Surrogate-model predictions

Compound & Symmetry & System & Theory & Result \\
\hline
monoclinic HfO$_{2}$ & - & defect pair of a Ta-for-Hf substitution and a Li interstitial & ML-predicted HSE06 hybrid DFT & complex binding energy (positive = bound) for neutral pair from neutral constituents 0.82 eV \\
diamond cubic Si & Fd-3m & Pd on Si's site next to interstitial Mn & ML-predicted HSE06 hybrid DFT & complex binding energy (positive = bound) for Pd$_{\mathrm{Si}}^{×}$ + Mn$_{\mathrm{i}}^{•}$ ⇌ (Pd$_{\mathrm{Si}}$-Mn$_{\mathrm{i}}$)$^{•}$ 1.29 eV \\
monoclinic Ga$_{2}$O$_{3}$ & - & defect pair of a Mg-for-Ga substitution and a Cr interstitial & surrogate HSE06 hybrid DFT & complex binding energy (positive = bound) for Mg$_{\mathrm{Ga}}$′ + Cr$_{\mathrm{i}}^{•••}$ ⇌ (Mg$_{\mathrm{Ga}}$-Cr$_{\mathrm{i}}$)$^{••}$ 1.6 eV \\
theta-Al$_{2}$O$_{3}$ & - & defect pair of a Hf-for-Al substitution and a Te-for-O substitution & estimated HSE06 hybrid DFT & complex binding energy (positive = bound) for neutral pair from neutral constituents 0.56 eV \\
zinc-blende GaAs & F-43m & Ga on As's site next to interstitial vanadium (V, which isn't a vacancy) & surrogate HSE06 hybrid DFT & complex binding energy (positive = bound) for Ga$_{\mathrm{As}}$′ + vanadium$_{\mathrm{i}}^{•}$ ⇌ (Ga$_{\mathrm{As}}$-vanadium$_{\mathrm{i}}$)$^{×}$ 1.55 eV \\
zinc-blende SiC & - & defect pair of a Ge-for-Si substitution and a K-for-C substitution & ML-estimated HSE06 hybrid DFT & complex binding energy (positive = bound) for neutral pair from neutral constituents 0.35 eV \\
monoclinic ordered Hf$_{0.5}$Zr$_{0.5}$O$_{2}$ & Pc, no. 7 & defect pair of an Al-for-Hf substitution and a Cd-for-Hf substitution, an ordered alloy & ML-estimated HSE06 hybrid DFT & complex binding energy (positive = bound) for n-type limit, E$_{F}$ = E$_{c}$ 0.01 eV \\
wurtzite GaN & - & defect pair of a Cd-for-Ga substitution and an Y-for-Ga substitution & estimated HSE06 hybrid DFT & complex binding energy (positive = bound) for neutral pair from neutral constituents 0.04 eV \\
wurtzite ZnO & P6$_{3}$mc, no. 186 & defect pair of a Cl interstitial and a Fe interstitial & estimated HSE06 hybrid DFT & complex binding energy (positive = bound) for p-type limit, E$_{F}$ = E$_{v}$ -1.08 eV \\